Estimates, from a fitted model

For each compound: ML-estimated formation enthalpy [eV atom⁻¹]; ML-estimated bulk modulus K [GPa]; ML-estimated shear modulus [gigapascals]; ML-estimated melting point [K]; ML-estimated Young modulus [GPa]
ZrNa4CdCl10, -1.97, 19.1, 9, 742, 24.3
CeO(BrO3), -1.80, 54, 25, 1034, 66
FeCl4, -0.87, 13.5, 7.4, 414, 19.4
Gd5Au3, -0.70, 69, 20, 1482, 55
CaBi2Br8, -1.14, 16.1, 7.3, 643, 19.2
Gd2(GeO3)3, -2.68, 115, 49, 1712, 127
MoC, -0.19, 351, 240, 2913, 546
NiGa2, -0.34, 117, 44, 1051, 116
Pb3In5, -0.02, 37.7, 9, 401, 25.8
Sc0.8Gd0.2Pb3, -0.36, 53, 15, 996, 41.1
ZrMg3, -0.06, 52, 34, 1173, 82
NaHg0.85Si0.15, -0.22, 25.0, 10, 632, 25.5
In2Pb3Se5O16, -1.20, 41.1, 21, 1030, 54
Sr0.9Ba0.1Fe2Ge2O8, -2.10, 90, 38, 1528, 100
Rb2HfAu2Cl12, -1.30, 12.2, 6.1, 584, 15.9
TaFeNi3TeO10, -1.75, 197, 90, 1700, 222
Ge0.57Sn0.38Se [P63mc], -0.37, 35.3, 16, 818, 39.8
TmP, -1.74, 99, 66, 2935, 156
Y3NiAlO7, -3.35, 163, 76, 2289, 198
LiHF, -1.98, 29.8, 24, 619, 56
W5Mg, 0.13, 250, 110, 2619, 286
GaK2P4Rb2, -0.58, 22.6, 11, 981, 27.0
Be3GeB6H26, -0.05, 12.8, 7.7, 397, 18.9
Nd2Sm2ZnRu2O11, -2.72, 158, 59, 1792, 156
CeSi3, -0.54, 93, 61, 1719, 150
Na2N, -0.08, 30.5, 18, 811, 43.7
BaPbS3, -1.14, 38.4, 19, 1158, 46.8
Y0.58Zr0.42Fe2, -0.18, 114, 56, 1601, 143
Ce2FeN3, -1.48, 163, 79, 2011, 204
VFe2, -0.12, 203, 90, 1734, 237
Zr2Mn, -0.13, 100, 28, 1458, 76
EuFe2 [Fd-3m, cubic], 0.00, 83, 36, 1276, 89